Predictions of a model fitted to DFT.

According to ML-HSE06 + spin-orbit coupling, the Ga0.1875Al0.8125As/Ga0.25Al0.75As interface (substrate: GaAs(110)) (remark: this method failed a lab check) has a barrier height for electrons going from Al0.8125Ga0.1875As to Al0.75Ga0.25As of 0.03 eV. At the ML-HSE06 + spin-orbit coupling level, the Ga0.125In0.875As/In0.4375Al0.5625As0.1875Sb0.8125 interface (substrate: In0.375Al0.625As(001)) (remark: this method failed a lab check) shows a barrier height for electrons going from In0.875Ga0.125As to In0.4375Al0.5625As0.1875Sb0.8125 of 0.97 eV. At the ML-HSE06 + spin-orbit coupling level, the In0.25Al0.4375Ga0.3125N/Al0.8125In0.1875N interface (substrate: Al0.625Ga0.375N(0001)) (remark: this method failed a lab check) shows a barrier height for electrons going from In0.25Al0.4375Ga0.3125N to In0.1875Al0.8125N of 0.54 eV. At the ML-HSE06 + spin-orbit coupling level, the MgS/GaSb0.5P0.5 interface (substrate: In0.25Ga0.75As(001)) (remark: this method failed a lab check) shows a barrier height for electrons going from MgS to GaP0.5Sb0.5 of -0.28 eV. According to ML-HSE06 + spin-orbit coupling, the InAs/In0.25Al0.75As0.25Sb0.75 interface (substrate: In0.75Al0.25As(001)) (remark: this method failed a lab check) has a barrier height for electrons going from InAs to In0.25Al0.75As0.25Sb0.75 of 1.27 eV. According to ML-HSE06 + spin-orbit coupling, the In0.375Ga0.625As0.8125Sb0.1875/Cd0.3125Mg0.6875S0.4375Se0.5625 interface (substrate: GaAs0.625Sb0.375(110)) (remark: this method failed a lab check) has a barrier height for electrons going from In0.375Ga0.625As0.8125Sb0.1875 to Cd0.3125Mg0.6875S0.4375Se0.5625 of 0.46 eV. According to ML-HSE06 + spin-orbit coupling, InAs/ZnS0.3125Te0.6875 on InP(110) (remark: this method failed a lab check) has a barrier height for electrons going from InAs to ZnS0.3125Te0.6875 of 0.95 eV. According to ML-HSE06 + spin-orbit coupling, the Al0.9375In0.0625P/Ga0.5625Al0.4375As interface (substrate: InP(001)) (remark: this method failed a lab check) has a barrier height for electrons going from In0.0625Al0.9375P to Al0.4375Ga0.5625As of 0.36 eV. According to ML-HSE06 + spin-orbit coupling, the InSb0.875P0.125/AlSb0.5As0.5 interface (substrate: GaSb(001)) (remark: this method failed a lab check) has a barrier height for electrons going from InP0.125Sb0.875 to AlAs0.5Sb0.5 of 0.42 eV. At the ML-HSE06 + spin-orbit coupling level, the InP0.9375As0.0625/Hg0.375Zn0.1875Cd0.3125Mg0.125Se interface (substrate: InP(001)) (remark: this method failed a lab check) shows a barrier height for electrons going from InAs0.0625P0.9375 to Hg0.375Zn0.1875Cd0.3125Mg0.125Se of -0.49 eV. At the ML-HSE06 + spin-orbit coupling level, InAs/InAs0.125P0.875 on In0.6875Ga0.3125As(001) (remark: this method failed a lab check) shows a barrier height for electrons going from InAs to InAs0.125P0.875 of 0.42 eV. At the ML-HSE06 + spin-orbit coupling level, In0.0625Al0.4375Ga0.5P/GaAs0.5P0.5 on ZnSe(001) (remark: this method failed a lab check) shows a barrier height for electrons going from In0.0625Al0.4375Ga0.5P to GaAs0.5P0.5 of 0.31 eV. At the ML-HSE06 + spin-orbit coupling level, the Ga0.3125In0.6875As/Ga0.6875In0.3125As interface (substrate: AlSb(110)) (remark: this method failed a lab check) shows a barrier height for electrons going from In0.6875Ga0.3125As to In0.3125Ga0.6875As of -0.03 eV. At the ML-HSE06 + spin-orbit coupling level, the GaSb0.875As0.125/In0.8125Al0.1875As0.3125P0.6875 interface (substrate: AlAs0.25Sb0.75(001)) (remark: this method failed a lab check) shows a barrier height for electrons going from GaAs0.125Sb0.875 to In0.8125Al0.1875As0.3125P0.6875 of -0.24 eV. According to ML-HSE06 + spin-orbit coupling, the GaAs/In0.4375Al0.1875Ga0.375P interface (substrate: In0.3125Al0.6875P(001)) (remark: this method failed a lab check) has a barrier height for electrons going from GaAs to In0.4375Al0.1875Ga0.375P of 0.23 eV. According to ML-HSE06 + spin-orbit coupling, the Cd0.8125Zn0.1875Se/GaSb0.1875As0.8125 interface (substrate: GaAs(001)) (remark: this method failed a lab check) has a barrier height for electrons going from Zn0.1875Cd0.8125Se to GaAs0.8125Sb0.1875 of 0.50 eV.